Surrogate-model predictions

{"formula": "β-Si3N4", "case": "Ca on the Si sublattice with substitutional Sc on the Si site as its nearest neighbour", "xc": "ML-HSE06", "binding energy evaluated at mid-gap [eV]": -1.15}
{"formula": "bulk 2H-MoS2", "case": "As_S-K_i complex", "xc": "surrogate HSE06", "pair binding energy at total charge 0 [eV]": 0.51}
{"formula": "beta-gallium oxide", "sg": "#12", "case": "complex formed by a H interstitial defect and a vanadium interstitial defect", "xc": "surrogate HSE06", "E_bind (H_i^{•} + vanadium_i^{••} -> (H_i-vanadium_i)^{•••}, > 0 is attractive) [eV]": -0.59}
{"formula": "baddeleyite-type HfO2", "case": "lithium interstitial beside boron in place of one hafnium atom", "xc": "surrogate HSE06", "binding energy of the pair in charge state +1 [eV]": 1.29}